compound	space group	method	remark	result
VPd2 on In2AsP(110)	-	ML-DFT-r2SCAN	-	interface energy E_int 0.12 J/m2
monoclinic Pb5Ge3Ti2O15	No. 8	ML-DFT-r2SCAN	-	CBM effective mass 1.41 m_e
CaMg2Se3	Immm	ML-DFT-r2SCAN	-	CBM effective mass 0.39 m_e
junction between Hg0.4375Cd0.5625S0.0625Se0.9375 and HgZnSe (Hg fraction 0.3125) (substrate: ZnTe(001))	-	ML-HSE06+SOC	this method failed a lab check	Ec(second layer) - Ec(first layer) 0.46 eV
V3B2 on CdSe(000-1)	-	ML-r2SCAN with HSE06 band edges	this method failed a lab check	n-SBH 0.04 eV
triclinic Cu23PdO24	No. 2	ML-r2SCAN+U	-	hole eff. mass 4.0 m_e
BeRh on amorphous ZrO2	-	ML-DFT-r2SCAN	a learned potential made the glass	work of separation W_sep without relaxation 2.74 J/m2
Re(0001) on SrF2(111) (fluorite structure)	-	ML-r2SCAN+rVV10 with HSE06 band edges	-	n-SBH 3.38 eV